Values estimated by a neural network for possibly hypothetical materials (not calculations)

Crystal	Symmetry	Case	Method	Surface energy σ [J/m^2]
FeCu$_2$Ga$_7$	P4/mnc	(001) surface plane	ML-r2SCAN	1.04